Rough figures, taken from calculations and perturbed at random

- monoclinic HfO2, Cu interstitial beside a Sc_Hf substitution: approximate HSE06 transition level above valence band (+2/+1) 0.52 eV
- α-quartz SiO2, nearest-neighbour pair of a vacancy left by a missing Si atom and the P_Si substitutional defect: approximate HSE06 (remark: P_Si–v_Si(-1) has rearranged away from the named sites; the host may rearrange around P_Si–v_Si(-1)) transition level above valence band (0/-1) 3.01 eV